junction between Y$_{0.5}$Bi$_{0.5}$LuO$_{3}$ and YInO$_{3}$, coherently strained to (001)-oriented LaScO$_{3}$
functional: an ML model of a dielectric-dependent hybrid + SOC
remark: this method failed a lab check
conduction band lineup (YInO$_{3}$ measured from Y$_{0.5}$Bi$_{0.5}$LuO$_{3}$): -0.3 eV

ScRbO$_{2}$ in P6$_{3}$/mmc, Sc$_\text{O}$ center, under the most favorable growth conditions for the defect
functional: ML-r²SCAN with HSE06 band edges
remark: further charges may be stable
formation energy ΔE$_{f}$ with the Fermi level at the center of the bandgap: 5.2 eV

monolayer ZrNCl on PdBi2
functional: ML-r²SCAN+rVV10
unrelaxed work of separation W$_{sep}$: 0.3 J m-2

CuPdSr$_{2}$Sb$_{2}$ in P-6m2
functional: ML-r²SCAN+rVV10
incompressibility: 59 GPa

Bi$_{2}$TeS$_{2}$ in Fddd, temperature: 300
functional: ML-r2SCAN
directionally averaged lattice thermal conductivity κ$_{l}$ at 300 K for a monoisotopic composition (Peierls–Boltzmann equation, r2SCAN): 1.0 W m-1 K-1

CuTcF$_{6}$·4H$_{2}$O in P2$_{1}$/c, V$_\text{H}^{×}$ center, H-rich conditions
functional: ML-r²SCAN+rVV10
formation energy E$_{f}$: 1.6 eV

K4Os2OBr10 in I4/mmm
functional: ML-r²SCAN+rVV10
effective mass of holes: 1.8 m_0

ZnNiHfP$_{2}$ in I-4m2
functional: ML-r2SCAN
unscreened plasma frequency: 2.8 eV

K7NiGd2Co15O30 in R32
functional: ML-r2SCAN
effective mass of holes: 11 m_0

TiTe$_{2}$–monolayer PdS$_{2}$ interface
functional: ML-r²SCAN+rVV10 with HSE06 band edges
remark: this method failed a lab check
n-type Schottky barrier: 1.0 eV

CaSn2O3 in Pnma, O vacancy, in the growth that favours it most
functional: ML-r²SCAN with HSE06 band edges
remark: further charges may be stable
formation energy ΔE$_{f}$ with the Fermi level at the center of the bandgap: 1.4 eV

amorphous Ni76Zr24
functional: ML-r2SCAN
remark: a learned potential made the glass; the modulus is about 15% above a fully relaxed glass's
modulus of elasticity: 116 GPa

CrAgBr$_{4}$ in C2/m
functional: ML-HSE06
estimated E$_{g}$: 1.6 eV

BaAs$_{2}$C$_{2}$ in P4$_{2}$mc
functional: ML-r2SCAN
directionally averaged lattice thermal conductivity κ$_{l}$ at 300 K for a monoisotopic composition (Peierls–Boltzmann equation, r2SCAN): 2.0 W m-1 K-1

Te$_{59}$Ge$_{37}$Ga$_{4}$ glass
functional: ML-r²SCAN+D3
remark: a learned potential made the glass
energy of formation: 0.0 eV atom⁻¹

GaAs/In0.5625Al0.4375P on GaSb(001)
functional: ML-HSE06 + SOC
remark: this method failed a lab check
valence band lineup (GaAs measured from In$_{0.5625}$Al$_{0.4375}$P): 0.6 eV

MoNbLaSrO$_{6}$ in I4/mmm
functional: ML-r²SCAN+U
estimated E$_{g}$: 0.2 eV

W$_{2}$C(010) on a CaTe(100) substrate
functional: ML-r²SCAN+rVV10 with HSE06 band edges
remark: this method failed a lab check
n-type Schottky barrier: 0.6 eV

CrC$_{4}$ONH$_{7}$F(110) slab in C2/m, from the bulk band edges
functional: ML-r²SCAN+rVV10
ionisation energy: 5.8 eV

NiTi$_{5}$Sb$_{2}$(100) slab in I4/mcm
functional: ML-RPBE
DFT (RPBE) adsorption energy for N*: -2.6 eV

S in Pd at 450 K
functional: ML-r2SCAN
free energy change per solute atom on segregation from the bulk to grain boundaries: -1.1 eV

USc$_{2}$Na$_{3}$Se$_{6}$ in C2/m, Sc$_\text{Se}$ center
functional: ML-HSE06
remark: further charges may be stable
E(+/0) - E$_{VBM}$: 0.9 eV

W3Zn on amorphous Al2O3
functional: ML-r2SCAN
remark: a learned potential made the glass
unrelaxed work of separation: 1.5 J m-2

AlCo$_{3}$U$_{2}$ in R-3m
functional: ML-r2SCAN
estimated E$_{g}$: 0.0 eV